Rough figures, taken from calculations and perturbed at random.

For the complex formed by a missing oxygen atom and interstitial hydrogen (V_O–Hᵢ) in baddeleyite-type HfO₂, we find the approximate HSE06 binding energy (positive if they attract) (v_O(-1) + H_i(-1) → v_O–H_i(-2)) to be about 1.39 eV.
Turning to the cubic ScN(100)/monoclinic Ga₂S₃(010) interface, the approximate r2SCAN+rVV10 with HSE06 band edges conduction offset (film less substrate) amounts to about -1.46 eV.
Density functional theory with approximate r2SCAN puts the segregation energy (from the interior of Si) for Tl_Ge or Tl_Si at the Si₀.₅Ge₀.₅/Si(110) interface (1.19×10¹⁴ atoms/cm²) (remark: the alloy is an ordered stand-in) at about -0.12 eV.
We report the approximate r2SCAN lowest energy found relative to the nearest pair (charge -2, 3.85 Å apart) for the complex formed by an aluminum substitutional and a boron substitutional (Al_Si–B_Si) in diamond cubic Si (Fd3̄m) as 0.0 eV.
Based on approximate r2SCAN+rVV10 with HSE06 band edges, the conduction offset (film less substrate) for the orthorhombic PtF₄(100)/palmierite-type Sr₃V₂O₈(0001) interface is estimated at -2.53 eV.
The table lists the approximate r2SCAN binding energy (positive if they attract) (v_Ge(0) + F_i(+1) → v_Ge–F_i(+1)) for a vacancy of Ge next to interstitial F in diamond-cubic Ge (Fd-3m) as 1.24 eV.
In the case of As substituting for Ge in plane 2 (site 3, 1 Ge and 3 Si neighbors) at the a-Ti₀.₅₀(Si,Ge)0.50/Si₀.₅Ge₀.₅ interface, sample 11, the shift of the electron barrier from approximate HSE06+SOC is -0.73 eV.
Note on cubic ScAl₃(100)/monoclinic In₆S₇(101) (remark: this method failed a lab check: a barrier's change between two metals on one substrate): hole barrier with approximate r2SCAN+rVV10 with HSE06 band edges is 0.61 eV.
For the complex formed by substitutional silver on the zinc site and a missing oxygen atom (Ag_Zn–V_O) in wurtzite ZnO, we find the approximate r2SCAN metastable transition level above valence band (0/-1) to be 1.08 eV.
In approximate r2SCAN+rVV10, the unrelaxed work of separation associated with monolayer SnS2 on PtTe2 is about 0.09 J/m².
In the case of In0.9375Ga0.0625As0.5625P0.4375/In0.75Al0.25As on InP(110), the electron barrier from the first layer into the second from approximate HSE06+SOC is 0.32 eV.
The short answer is that the approximate HSE06+SOC shift of the electron barrier for B for Ge in the film (site 1, with 1 Ti and 4 Ge as neighbours) at a contact of amorphous Ti0.33(Si,Ge)0.67 on Si0.5Ge0.5, sample 2 is about 0.11 eV.
According to approximate HSE06, the segregation energy (from the interior of GaAs) for Cu as an interstitial at the interface of In0.5Ga0.5P on GaAs(001) (1.56×10¹⁴ per cm²) equals about -0.02 eV.
Estimated binding energy (positive if they attract) (Fermi level at mid-gap) for the complex formed by substitutional carbon on the oxygen site and substitutional zirconium on the gallium site (C_O–Zr_Ga) in β-Ga₂O₃ (approximate HSE06): about -0.96 eV.
Note on diffusion of interstitial zinc in wurtzite BeO (doubly positive): upper bound on the migration barrier (in all three dimensions) with approximate r2SCAN is about 1.5 eV.
